PtGeO₄ (#65) was studied in ML-DD-RSH-CAM with spin-orbit coupling, where its predicted band gap equals 2.7 eV.
Within ML-HSE06, C₂H₅BrCuO₄ (#14) is found to have a predicted band gap of 3.6 eV.
BReGeO₈ (#4) was studied in ML-HSE06, where its predicted band gap equals 4.0 eV.
Cs₂PtRh₂S₄ (cesium platinum rhodium sulfide) (#69) was studied in ML-HSE06, where its predicted band gap equals 1.6 eV.
Within ML-HSE06, Bi₂Te₃O₁₂ (#19) is found to have a predicted band gap of 3.5 eV.
Cs2LiFeBr6 (Fm-3m) was studied in ML-HSE06, where its predicted band gap equals 2.3 eV.
Cu₅CeTe₅ (copper cerium telluride) (#12) was studied in ML-HSE06, where its predicted band gap equals 0.0 eV.
Within ML-HSE06, C13H14INO3 (P-1) is found to have a predicted band gap of 3.8 eV.
LiY₂CuSe₄ (lithium yttrium copper selenide) (#10) was studied in ML-HSE06, where its predicted band gap equals 1.9 eV.
Within ML-HSE06, InCo₃As₄ (indium cobalt arsenide) (#121) is found to have a predicted band gap of 0.0 eV.
Ru₃SeS₅ (#4) was studied in ML-HSE06, where its predicted band gap equals 1.5 eV.
RuRhSn (Pnma) was studied in ML-HSE06, where its predicted band gap equals 0.0 eV.
Within ML-DD-r2SCANH with spin-orbit coupling, CsInSn₂F₁₂ (cesium indium tin fluoride) (#2) is found to have a predicted band gap of 10.3 eV.
TeBr₃Cl (#87) was studied in ML-HSE06, where its predicted band gap equals 2.8 eV.
NaGaOS (P21/c) was studied in ML-DD-r2SCANH with spin-orbit coupling, where its predicted band gap equals 5.3 eV.
Cu₂SrSiSe₄ (#5) was studied in ML-HSE06, where its predicted band gap equals 1.8 eV.